## YLF (101) (scheelite type) covered by sodium (110)
ML-r2SCAN+rVV10 with HSE06 band edges results
E$_c$ − E$_F$ at the interface: 2.13 eV

## In0.375Ga0.625As/Al0.9375Ga0.0625As on In0.25Ga0.75As(001)
ML-HSE06 + spin-orbit coupling results
remark: this method failed a lab check
valence band offset E$_v$(first layer) − E$_v$(second layer): 0.52 eV

## orthorhombic antimony trisulfide (100)/hexagonal molybdenum ditelluride (0001) interface
ML-r2SCAN+rVV10 with HSE06 band edges results
valence band offset E$_v$(film) − E$_v$(substrate): -0.56 eV

## Ba$_2$LaAg$_2$WN$_8$ (#123)
ML-r2SCAN results
unscreened plasma frequency: 2.73 eV

## nickel disilicide (110)/single-layer platinum diselenide contact
ML-r2SCAN+rVV10 with HSE06 band edges results
remark: this method failed a lab check
E$_c$ − E$_F$ at the interface: 0.82 eV

## Zn4Sb3Rh3O16 (P1)
ML-r2SCAN results
static ε$_r$: 13.0

## Cu$_3$Au (111)/single-layer germanium selenide contact
ML-r2SCAN+rVV10 with HSE06 band edges results
remark: this method failed a lab check
E$_c$ − E$_F$ at the interface: 1.00 eV

## glassy Ga$_{0.43}$Y$_{0.24}$Al$_{0.18}$Zr$_{0.15}$O$_{1.575}$
ML-r2SCAN+rVV10 results
remark: a learned potential made the glass
ΔE$_{form}$: -2.95 eV/atom